Predictions of a model fitted to DFT for known or invented materials (not calculations).

ML-r2SCAN+rVV10 run on Bi4TbTa (space group P4_122) finished: shear modulus μ = 34 GPa
ML-HSE06 + spin-orbit coupling run on InxGa1−xN (x = 0.375)/MgxZn1−xO (x = 0.1875) heterojunction (substrate: ZnO(10−10)) (remark: this method failed a lab check) finished: valence band offset of In0.375Ga0.625N with respect to Mg0.1875Zn0.8125O = 0.4 eV
ML-HSE06 run on Ta2SnO6 (space group C2/c), In_Sn center (remark: further charges may be stable) finished: ε(-1/0) − Ev = 1.4 eV
ML-r2SCAN+rVV10 run on amorphous gallium silicon hafnium barium oxide (Si/(Ga+Si+Hf+Ba) = 0.2, Hf/(Ga+Si+Hf+Ba) = 0.15, Ba/(Ga+Si+Hf+Ba) = 0.05) (remark: a learned potential made the glass) finished: mass density = 5.2 g/cm3
ML-r2SCAN run on Au2Ag3CdLa (space group P4mm) finished: formation energy from the elements = -0.3 eV atom⁻¹
ML-r2SCAN+U run on Fe3HfCaSbP2O15 (space group P-1) finished: mh* = 9 m_0
ML-r2SCAN with HSE06 band edges run on half-Heusler PtDySb, V_Dy center, optimal growth conditions for forming the defect (remark: further charges may be stable) finished: formation energy for EF in the middle of the band gap = 1.2 eV
ML-r2SCAN run on Ga2Po4O11 (space group C2/c) finished: ε_inf = 5.4